- tetragonal samarium copper silicide (SmCu2Si2) [#139]: ML-r²SCAN bulk modulus (K) 123 GPa
- Ca3Tc6Ge7As5 [R-3m]: ML-r2SCAN+rVV10 bulk modulus (K) 117 GPa
- tetragonal Sc5Ni2Bi intermetallic [#140]: ML-r²SCAN bulk modulus (K) 74 GPa
- trigonal Sc3MgCr2 intermetallic [#164]: ML-r²SCAN bulk modulus (K) 60 GPa